# Estimates from a network trained on simulations for known or invented materials

Task: estimate the ML-r²SCAN+rVV10 with HSE06 band edges result for orthorhombic NdRhO3 (100)/trirutile ZnSb2O6 (101) (remark: 4f levels left out).
Answer: valence-band edge of NdRhO3 above that of ZnSb2O6 1.6 eV

Q: What does ML-r²SCAN+rVV10 with HSE06 band edges give for rhombohedral TlErS2 (0001)/tetragonal BaS3 (100), lattice match 2 (remark: 4f levels left out)?
A: The valence-band edge of TlErS2 above that of BaS3 is 1.4 eV.

Task: estimate the ML-r²SCAN+rVV10 with HSE06 band edges result for rhombohedral In5Cl9 (10-11)/monoclinic Nb2O5 (100).
Answer: valence-band edge of In5Cl9 above that of Nb2O5 1.6 eV

Q: What does ML-r²SCAN+rVV10 with HSE06 band edges give for rhombohedral TlErS2 (0001)/antiferroelectric PbZrO3 (001) (remark: 4f levels left out)?
A: The valence-band edge of TlErS2 above that of PbZrO3 is 1.7 eV.

Task: estimate the ML-r²SCAN+rVV10 with HSE06 band edges result for tetragonal Ba2ZrO4 (001)/orthorhombic CaTiO3 (001).
Answer: valence-band edge of Ba2ZrO4 above that of CaTiO3 0.8 eV

Q: What does ML-r²SCAN+rVV10 with HSE06 band edges give for R3m InSe(0001) on P-421m BaS3(100), fit 2?
A: The valence-band edge of InSe above that of BaS3 is 0.2 eV.

Q: What does ML-r²SCAN+rVV10 with HSE06 band edges give for cubic GaN (110)/cubic TbNiSb (110) (remark: 4f levels left out)?
A: The valence-band edge of GaN above that of TbNiSb is -2.0 eV.

Task: estimate the ML-r²SCAN+rVV10 with HSE06 band edges result for vacancy-ordered double perovskite Cs2ZrCl6 (100)/tetragonal CuInS2 (110).
Answer: valence-band edge of Cs2ZrCl6 above that of CuInS2 -2.3 eV